{"formula": "Ag2 Ba1 S3 Sn1 Te1", "sg": "#1", "xc": "ML-r2SCAN+rVV10", "electron band mass [m₀]": 0.3}
{"formula": "Co2GeO3", "sg": "P-1", "xc": "ML-r2SCAN+U and HSE06", "electronic dielectric constant": 4.9}
{"formula": "ruthenium containing dissolved boron at 700 kelvin", "xc": "ML-r²SCAN", "Gibbs free energy of grain boundary segregation [eV]": -1.6}
{"formula": "Ba1 Mg4 Te5", "sg": "#198", "xc": "an ML model of an optimally tuned hybrid with spin-orbit coupling", "predicted electronic band gap [eV]": 3.4}
{"formula": "GaAs/In0.5Ga0.5As0.25P0.75 on GaP(001)", "xc": "ML-HSE06 + SOC", "remark": "this method failed a lab check", "conduction band offset (In0.5Ga0.5As0.25P0.75 relative to GaAs) [eV]": -0.1}
{"formula": "CuAu(101) on Sn-ended CaSnO3(010) (orthorhombic perovskite structure)", "xc": "ML-r2SCAN+rVV10 with HSE06 band edges", "Schottky barrier height for electrons [eV]": 1.6}
{"formula": "Ta0.64Si0.25Al0.11O2.27 glass", "xc": "ML-r2SCAN+rVV10", "remark": "a learned potential made the glass", "mass density [g/cm3]": 5.8}
{"formula": "amorphous Al78Ni22", "xc": "ML-r²SCAN", "remark": "a learned potential made the glass", "mass density [g/cm3]": 4.0}
{"formula": "ordered Mg0.25Hg0.5Cd0.25Se", "sg": "#121", "case": "F in an interstitial position", "xc": "an ML model of the study of a defect (r2SCAN+rVV10, against HSE06's band edges)", "remark": "further charges may be stable", "energy of formation of the defect with the Fermi energy at the gap centre, in the growth limit that favours it [eV]": 1.5}
{"formula": "β-Al0.75In0.5Ga0.75O3/β-(AlxGa1−x)2O3 (x = 0.625), coherently strained to (001)-oriented β-Al1.25In0.25Ga0.5O3", "xc": "an ML model of a dielectric-dependent hybrid + SOC", "remark": "this method failed a lab check", "conduction band offset (β-Al1.25Ga0.75O3 relative to β-Al0.75In0.5Ga0.75O3) [eV]": 1.1}
{"formula": "IrO2 (110) (P4_2/mnm)/BaHI (001) (P4/nmm)", "xc": "ML-r2SCAN+rVV10 with HSE06 band edges", "remark": "this method failed a lab check", "Schottky barrier height for electrons [eV]": 2.6}
{"formula": "silicon magnesium oxynitride glass (Si0.79Mg0.21O1.28N0.34)", "xc": "ML-r²SCAN", "remark": "a learned potential made the glass", "predicted bandgap with tail states [eV]": 3.7}
{"formula": "Ba11 Mo2 O12 Se5", "sg": "#15", "xc": "ML-r²SCAN", "predicted electronic band gap [eV]": 1.5}
{"formula": "Ca4TiGe4Se14", "sg": "C2/c", "xc": "ML-r²SCAN", "electronic contribution to the dielectric constant from r2SCAN": 7.6}
{"formula": "In in Ta at 400 K", "xc": "ML-r²SCAN", "Gibbs free energy of grain boundary segregation [eV]": -0.4}
{"formula": "Ge1 Ir2 Sr1 Ta1", "sg": "#119", "xc": "ML-r²SCAN", "free-carrier plasma frequency [eV]": 3.2}
{"formula": "AlAs1−xSbx (x = 0.0625)/Al0.25Ga0.75As0.625Sb0.375, coherently strained to (001)-oriented GaAs", "xc": "ML-HSE06 + SOC", "remark": "this method failed a lab check", "conduction band offset (Al0.25Ga0.75As0.625Sb0.375 relative to AlAs0.9375Sb0.0625) [eV]": 0.3}
{"formula": "O6 Pr1 Y3", "sg": "#5", "xc": "ML-r²SCAN", "static dielectric constant ε0": 13}
{"formula": "BaAlSb2", "sg": "I4/mmm", "xc": "ML-r2SCAN+rVV10", "shear elastic modulus [GPa]": 23}
{"formula": "Cr1 Hf1 O6 Sr2", "sg": "#8", "xc": "ML-r2SCAN+U", "electron band mass [m₀]": 2.0}
{"formula": "HfH2 (112) (I4/mmm)/Si3Ge (112) (P-4m2) [diamond structure (110)]", "xc": "ML-r2SCAN+rVV10 with HSE06 band edges", "remark": "this method failed a lab check", "Schottky barrier height for electrons [eV]": 0.5}
{"formula": "Ca2Mg4V6O21", "sg": "Fd-3m", "xc": "ML-r2SCAN+U", "electron band mass [m₀]": 11}
{"formula": "ordered CuSe0.5S0.5", "sg": "#122", "xc": "ML-r²SCAN", "formation energy per atom [eV/atom]": -0.2}
{"formula": "Lu1 Ni2 Zn4", "sg": "#139", "xc": "ML-r²SCAN", "predicted electronic band gap [eV]": 0.0}
{"formula": "Ca1 Na2 O6 Zr2", "sg": "#12", "xc": "ML-r²SCAN", "electron band mass [m₀]": 1.2}
{"formula": "Rh", "case": "Sn in dilute solid solution", "xc": "ML-r²SCAN", "solution energy referenced to the solute's elemental chemical potential [eV]": -0.7}
{"formula": "As2 Bi4 S3", "sg": "#164", "xc": "ML-r²SCAN", "bulk modulus B [GPa]": 30}
{"formula": "(101) Au1 S4 Sb1 surface", "sg": "#2", "case": "from the bulk band edges", "xc": "ML-HSE", "ionization potential (IP) [eV]": 6.0}
{"formula": "Ca16 O40 Si7 Ti1", "sg": "#8", "xc": "ML-r²SCAN", "bulk modulus B [GPa]": 96}
{"formula": "amorphous Si67C20Al13 oxynitride with 35% N", "xc": "ML-r²SCAN", "remark": "a learned potential made the glass", "zero-frequency dielectric constant": 5.8}
{"formula": "Mn1 S6 Y2 Zr1", "sg": "#14", "xc": "ML-r²SCAN", "electron band mass [m₀]": 1.4}
{"formula": "Ag4 As1 K4 P1 Se1", "sg": "#2", "xc": "ML-HSE", "predicted electronic band gap [eV]": 1.5}